Estimated by a model fitted to DFT

Pm-3m FeCo(110)/Pnma LaAsTe(101) by ML-predicted r2SCAN+rVV10 (remark: this method failed a lab check: work of separation) → work of separation per unit area 1.4 J/m²
Pm-3m Fe4N(111)/P42/mnm TiO2(101) by ML-predicted r2SCAN+rVV10 (remark: this method failed a lab check: work of separation) → work of separation per unit area 2.6 J/m²
I4/mmm Sr3Ti2O7(001) on P-43m Cu3TaS4(100) by ML-predicted r2SCAN+rVV10 → work of separation per unit area 1 J/m²
I4/mcm Fe2B(101)/P-3m1 MgI2(0001) by ML-predicted r2SCAN+rVV10 (remark: this method failed a lab check: work of separation) → work of separation per unit area 0.1 J/m²
I41md NbAs(101)/P63/mmc Ti2GaC(0001) by ML-predicted r2SCAN+rVV10 → work of separation per unit area 3.8 J/m²
Pbcn W2C(010)/Pm-3m PrMg(100) by ML-predicted r2SCAN+rVV10 → work of separation per unit area 3.5 J/m²
Cmcm Hf3AlN(001)/Cmce P(010) by ML-predicted r2SCAN+rVV10 (remark: this method failed a lab check: work of separation) → work of separation per unit area 2 J/m²
I4/mcm Fe2B(001)/Fdd2 Y3Ge5(011) by ML-predicted r2SCAN+rVV10 → work of separation per unit area 3 J/m²